# A fitted model's guesses for real and hypothetical materials (not simulated directly)

When CaV(SnO3)2 [No. 148] (for T = 300 K) is calculated with ML-r2SCAN+U, the four phonon percent of heat carrying phonons scattering is 4.0.